Rough figures, taken from calculations and perturbed at random.

When S for Ge in plane 3 (site 3, with 1 Ti, 1 Ge and 2 Si as neighbours) at a contact of amorphous Ti0.62(Si,Ge)0.38 on Si0.5Ge0.5, sample 3 is treated with approximate HSE06 (VASP, unrelaxed), the dopant segregation energy referenced to the bulk is -1.59 eV.
Applied to Ga on Al's site next to N on O's site in alpha-Al2O3 (R-3c), approximate HSE06 gives the binding energy for Fermi level in the middle of the gap (positive means attraction) as 0.32 eV.
The approximate HSE06 interface segregation energy with respect to a bulk-like site in GaSb for N incorporated on the Sb sublattice at the InAs-on-GaSb(001) interface (1.33×10¹⁴ per cm²) is about -0.27 eV.
Approximate PBE0 predicts the (2-/3-) level relative to the valence band maximum for a vacancy of Ca next to a vacancy of Ca in CaF2 (Fm-3m) (remark: the host may rearrange around v_Ca–v_Ca(-2); v_Ca–v_Ca(-3) may not be converged) to be about 4.04 eV.
The value we adopt for the approximate r²SCAN migration barrier within the (0 0 1) plane of vacancy-mediated Ni diffusion on the Ti sublattice in Ti (P6_3/mmc, hexagonal, hcp) is 0.8 eV.
For the binding energy for Cl_C³⁺ + H_i⁻ -> (Cl_C–H_i)²⁺ (positive means attraction) for Cl on C's site next to interstitial H in 4H-SiC (P63mc), the approximate r²SCAN value is 2.4 eV.
In the approximate r2SCAN (VASP, relaxed) description of substitutional S on Ge site 4 (1 Ti and 4 Ge neighbors) in layer 2 of the a-Ti0.50Ge0.50/Ge interface (sample 1), the ΦBn shift is about -0.31 eV.
Applied to a Zr–C defect pair (Zr_In–C_O) in bixbyite In2O3 (Ia-3, cubic) (remark: the host may rearrange around C_O–Zr_In(+5); C_O–Zr_In(+5) may not be converged), approximate HSE06 gives the metastable (6+/5+) level relative to the valence band maximum as about 1.02 eV.
Next is the As_Ge substitutional defect with 1 Ti, 1 Ge and 3 Si nearest neighbors at site 4 in plane 3 of Si0.5Ge0.5/a-Ti0.33(Si,Ge)0.67 interface sample 4, where approximate r2SCAN (VASP, relaxed) puts the dopant segregation energy referenced to the bulk at -0.40 eV.
